crystal & space group & functional & resistivity times mean free path [×10⁻¹⁶ Ω m²] \\
\hline
orthorhombic La$_{3}$BiC$_{3}$ & No. 51 & ML-r2SCAN meta-GGA & 31.9 \\
rhombohedral Hf$_{2}$HgAs & No. 160 & ML-r2SCAN meta-GGA & 18.3 \\